Predictions of a model fitted to DFT for real and hypothetical materials (not calculations).

We ran ML-r²SCAN on Hg in Ni at 800 K and found that its free energy of segregation to grain boundaries is -0.79 eV.
When the GaAs–In0.125Al0.75Ga0.125P heterointerface (substrate: Al0.8125Ga0.1875P(110)) is calculated with ML-HSE06 with spin–orbit coupling (remark: this method failed a lab check), the electron barrier from the first layer into the second is -0.27 eV.
When Si74P9H17 glass (at.%, density 2.283 g/cm³) is calculated with ML-r²SCAN (remark: a learned potential made the glass), the static dielectric constant is 15.2.
When MgSe (I-43d) is calculated with ML-HSE, the predicted band gap is 3.53 eV.
We ran ML-r2SCAN+rVV10 on SnS monolayer supported on Tl(0001) and found that its unrelaxed work of separation is 0.49 J/m².
When amorphous As32Ge23Ga14S31 is calculated with ML-HSE (remark: a learned potential made the glass), the predicted gap without tail states is 1.90 eV.
When P63/mcm Zr5Ge3(10-10) on P63mc AlN(11-20) is calculated with ML-r2SCAN+rVV10 with HSE06 band edges (remark: this method failed a lab check), the electron barrier is 2.46 eV.
When B22P3S4 (P-3m1, #164) is calculated with ML-GGA-PBEsol, the bulk modulus is 70 GPa.